ML estimates

ordered Na$_{4}$Ge$_{3}$Te$_{0.5}$Se$_{3}$S$_{1.5}$ (space group #156) by ML-r²SCAN shifted to the HSE06 gap -> direct absorption coefficient at 589 nm 3.8 per μm